compound	space group	case	method	remark	result
LaGaO3/SrHfO3 heterostructure on a (001) LSAT substrate	-	-	an ML model of a dielectric-dependent hybrid + spin-orbit coupling	this method failed a lab check	conduction band lineup (second layer measured from the first layer) 0.2 eV
Lu2YC2	P2/m	-	ML-r²SCAN+rVV10	-	formation enthalpy -0.5 eV atom⁻¹
Ag	Fm-3m	dilute Te solute	ML-r²SCAN	-	enthalpy of solution from the pure element 0.3 eV
K2TlInSb2	P-1	temperature: 300	ML-r²SCAN+rVV10	-	isotropic average of the lattice thermal conductivity tensor at room temperature without isotopic disorder (phonon Boltzmann equation, r2SCAN meta-GGA) 0.6 W/m-K
Sr2Pt6InAs	R-3m	-	ML-r²SCAN	-	formation enthalpy -0.7 eV atom⁻¹
amorphous SiO2/HfO2 with a mixed-oxide dipole layer (50% Dy, 50% Sn)	-	-	ML-r²SCAN	a learned potential made the glass; this method failed a lab check; the HfO2 is largely crystalline	ΔVt -0.20 V
Mn2Ni3O8	P61	-	ML-r²SCAN	-	isotropic average of the lattice thermal conductivity tensor at room temperature without isotopic disorder (phonon Boltzmann equation, r2SCAN meta-GGA) 13 W/m-K
GaSb/CdSe heterostructure on a (001) InAs substrate	-	-	ML-HSE06 + spin-orbit coupling	this method failed a lab check	valence band lineup (first layer measured from the second layer) 1.4 eV
LiAu3ScTe4	P-43m	-	ML-HSE	-	estimated Eg 0.0 eV
FeTiAlP amorphous alloy (atomic ratio Fe:Ti:Al:P = 40:26:10:24)	-	-	ML-r²SCAN	a learned potential made the glass; the modulus is about 15% above a fully relaxed glass's	elastic modulus 148 GPa
Fm-3m SrS (100) on I41/a CaMoO4 (101), fit 4	-	-	ML-r²SCAN+rVV10	this method failed a lab check	work of interfacial separation 0.6 J m⁻²
FeCu2	I4/mmm	(001) slab	ML-r²SCAN	-	r²SCAN adsorption energy of F -0.8 eV
Al0.1875Ga0.8125As0.75P0.25/GaAs0.5Sb0.5 heterostructure on a (001) GaAs substrate	-	-	ML-HSE06 + spin-orbit coupling	this method failed a lab check	conduction band lineup (second layer measured from the first layer) -0.1 eV
MgHgTe2	R3m	-	ML-r²SCAN and r²SCAN+rVV10	-	static εr 13
ScTa7Hg7S23	P-1	-	ML-r²SCAN+rVV10	-	compression modulus 33 GPa
YSb3Te6	R-3m	(0001) slab	ML-r²SCAN+rVV10	-	E_surf 0.1 J m⁻²
KSc(SO4)2	P-3m1	-	ML-r²SCAN+rVV10	-	average electron effective mass 1.4 m₀
P6222 TaGe2 (0001) on I41/amd Mg2NF (101)	-	-	ML-r²SCAN+rVV10	this method failed a lab check	work of interfacial separation 1.4 J m⁻²
K7BaSbTe3	Immm	-	ML-r²SCAN+rVV10	-	hole effective mass 3 m₀
Cu2SiO3	P212121	-	ML-r²SCAN	-	compression modulus 72 GPa
Fd-3m Lu2Ti2O7 (100)/Cmcm Ta3N5 (110) junction	-	-	ML-r²SCAN+rVV10 with HSE06 band edges	-	valence band lineup (film measured from the substrate) -1.9 eV
a-Hf–Nb–O (20.8 at.% Hf, 10.7 at.% Nb and 68.5 at.% O)	-	-	ML-r²SCAN with HSE06's shift	a learned potential made the glass; this method failed a lab check	estimated Tauc gap energy ET 4.3 eV
Y3GaSi3	Cmcm	-	ML-GGA-PBEsol	-	resistivity ρ at 300 K 43 uOhm cm
CaNi2O4	C2/c	-	ML-r²SCAN+U	-	rigidity modulus 59 GPa
SrHg3Zr4O12	R-3	-	ML-r²SCAN	-	ε∞ (r2SCAN) 5.3
BaTeS2O8	C2/m	N substitutional on O (N(O))	ML-DD-RSH-CAM	further charges may be stable	trap level Et − Ev (−/0) 2.7 eV
amorphous Sb73Ti27 oxynitride with 39% N	-	-	ML-r²SCAN	a learned potential made the glass	estimated E_gap (incl. tail states) 1.8 eV
Au4Sn3	Cmcm	(113) slab	ML-r²SCAN	-	E_surf 0.6 J m⁻²
V3Ga4PO16	P-43m	N substitutional on O (N(O))	ML-r²SCAN with HSE06 band edges	further charges may be stable	trap level Et − Ev (0/+) 1.2 eV
LiIr2Be	Cmmm	(201) surface	ML-r²SCAN	-	E_vac − EF 4.4 eV
AlCd on amorphous ZrO2	-	-	ML-r²SCAN	a learned potential made the glass; this method failed a lab check	effective workfunction Φ_eff 3.6 eV
La2Rh8As	Amm2	-	ML-r²SCAN	-	estimated Eg 0.0 eV